Estimated by a model fitted to DFT

surrogate r2SCAN+rVV10 run on cubic Na(111) on a trigonal V6C5(0001) substrate finished: work of separation (WoS) = 1.49 J m⁻²
surrogate r2SCAN+rVV10 run on cubic Pb(100) on a hexagonal Co(10-11) substrate finished: work of separation (WoS) = 2.2 J m⁻²
surrogate r2SCAN+rVV10 run on trigonal SiO2(10-11) on a cubic BP(110) substrate finished: work of separation (WoS) = 1.89 J m⁻²
surrogate r2SCAN+rVV10 run on hexagonal HfB2(11-20) on a monoclinic NdS2(100) substrate (remark: this method failed a lab check: work of separation) finished: work of separation (WoS) = 1.78 J m⁻²
surrogate r2SCAN+rVV10 run on monoclinic NdPO4(010) on a cubic LiBr(110) substrate finished: work of separation (WoS) = 0.51 J m⁻²
surrogate r2SCAN+rVV10 run on cubic ZnTe(110) on a hexagonal Na3P(0001) substrate finished: work of separation (WoS) = 0.31 J m⁻²
surrogate r2SCAN+rVV10 run on cubic LuS(100) on an orthorhombic ZrGe2(021) substrate finished: work of separation (WoS) = 1.5 J m⁻²
surrogate r2SCAN+rVV10 run on tetragonal TiAl(101) on a cubic Cu15Si4(110) substrate finished: work of separation (WoS) = 3.33 J m⁻²